Machine-learning estimates, not calculations

According to ML-HSE06, a complex of one Sn atom in place of a host Si atom and a single Si vacancy at nearest-neighbour separation in low quartz (SiO2) has a binding energy (positive if they attract) (Sn_Si(0) + v_Si(-1) → Sn_Si–v_Si(-1)) of 2.68 eV.
According to estimated HSE06, N on the O sublattice directly beside substitutional C on the O site in hexagonal La2O3 has a charge-neutral pair binding energy of 2.16 eV.
According to ML-estimated HSE06, C on the O sublattice next to substitutional Sb on the Ti site in rutile TiO2 has a binding energy associated with C_O(-2) + Sb_Ti(+1) → C_O–Sb_Ti(-1) of 0.5 eV.
According to ML-predicted HSE06, a nearest-neighbor pair of a Mn_i interstitial and substitutional Be on the Hf sublattice in monoclinic HfO2 (P21/c) has a binding energy of the pair in charge state 0 of 2.76 eV.
At the estimated HSE06 level, Ga on As's site next to Sc on In's site in In0.5Ga0.5As, with In and Ga in alternate (001) planes (the real alloy is mostly random) shows a complex binding energy with E_F at the conduction band's bottom of -0.01 eV.
At the estimated HSE06 level, a Fe atom at an interstitial site beside Mg in place of one B atom in BN (F-43m) shows a complex binding energy with E_F at mid-gap of 1.39 eV.
At the ML-estimated HSE06 level, a Pd_Si substitution beside P replacing a Si atom in diamond cubic Si (Fd-3m) shows a binding energy of the neutral pair of 1.14 eV.
At the ML-estimated HSE06 level, a nearest-neighbor pair of a vacant O site and a Fe_Al substitution in α-Al2O3 shows a binding energy of the -1 complex of 1.17 eV.
At the ML-estimated HSE06 level, P on O's site next to a vacancy of O in β-Ga2O3 shows a Fermi-level-dependent binding energy at mid-gap of 0.61 eV.
According to ML-predicted HSE06, a complex of a P_N substitution and an Y atom occupying an Al site in wurtzite AlN has a binding energy evaluated at mid-gap of -0.26 eV.
At the surrogate HSE06 level, an interstitial Zn atom paired with an interstitial Zn atom at nearest-neighbour distance in wurtzite ZnO shows a binding energy of the pair in charge state +2 of -0.53 eV.
According to estimated HSE06, Mg on Zn's site next to interstitial Co in zinc-blende ZnSe (F-43m) has a complex binding energy for total charge +1 of 0.13 eV.
At the estimated HSE06 level, C on O's site next to interstitial C in tetragonal GeO2 shows a binding energy (positive if they attract) (between neutral defects) of 4.33 eV.
According to ML-HSE06, Nb on the Si sublattice adjacent to interstitial Fe in zircon (ZrSiO4) has a binding energy (positive if they attract) (Nb_Si(-1) + Fe_i(0) → Nb_Si–Fe_i(-1)) of 0.86 eV.
At the surrogate HSE06 level, a nearest-neighbor pair of Te on the Ge site and Bi in place of one Ge atom in germanium shows a binding energy (positive if they attract) (Fermi level at mid-gap) of -0.41 eV.
At the ML-predicted HSE06 level, the F_O-Y_In pair in bixbyite In2O3 shows a pair binding energy for a Fermi level at the conduction band's bottom of 0.1 eV.
According to ML-HSE06, the Cl_C substitutional defect paired with Al substituting for Si at nearest-neighbour distance in β-SiC has a binding energy (Fermi level at mid-gap) of 2.11 eV.
At the estimated HSE06 level, a single Fe atom replacing Ga and an interstitial Li atom side by side in cubic GaAs shows a neutral binding energy of 1.34 eV.
At the ML-HSE06 level, Y occupying one Ga site in the first coordination shell of Y occupying one Ga site in wurtzite GaN (P63mc) shows a binding energy of the complex formed via Y_Ga(0) + Y_Ga(0) → Y_Ga–Y_Ga(0) of -0.11 eV.
At the ML-estimated HSE06 level, vanadium (V, which isn't a vacancy) on C's site next to interstitial H in C (Fd-3m) shows a binding energy (positive if they attract) (vanadium_C(+1) + H_i(0) → vanadium_C–H_i(+1)) of 0.93 eV.
At the ML-predicted HSE06 level, a complex of I replacing O and the vanadium interstitial in α-stannous oxide shows a binding energy Eb (n-type limit, EF = Ec, positive = bound) of -0.07 eV.
According to estimated HSE06, the Ti_Hf-W_Hf pair in HfZrO4 (Pc) (an ordered alloy) has a binding energy (positive if they attract) (Ti_Hf(0) + W_Hf(+1) → Ti_Hf–W_Hf(+1)) of 0.16 eV.
According to estimated HSE06, a complex of lutetium on the silicon site and an oxygen interstitial in beta-Si3N4 (P63/m) has a binding energy in the neutral charge state of 1.21 eV.
At the ML-predicted HSE06 level, a vacant Hf site beside Sc substituting for Si in zircon-type HfSiO4 shows a neutral binding energy of 1.89 eV.